Estimates for ideal, clean interfaces

1. P63/mmc Cd(10-11) on P4/mbm V3B2(100): ML-r2SCAN+rVV10 work of separation 2.67 J/m²
2. Cu₂O (111) [Pn3̄m] covered by Fe (110) [Im3̄m]: ML-r2SCAN+rVV10 (remark: this method failed a lab check: work of separation) work of separation 2.41 J/m²